- BiAlWO6 (space group No. 163): ML-r²SCAN high-frequency dielectric constant 5.37